Cu3Hf3Ge2 (Cmcm, no. 63); ML-r²SCAN; v_m 2.96 km/s
K2GeBr2Cl4 (I4/mmm, no. 139); ML-r²SCAN+rVV10 shifted to the HSE06 gap; predicted absorption onset relative to the band gap 0.720 eV